Estimated by a model fitted to DFT

compound  functional  ideal work of separation [J/m²]
Bi₂MgO₆(110) deposited on ZnAl₂S₄(110)  ML-estimated r2SCAN+rVV10  1.58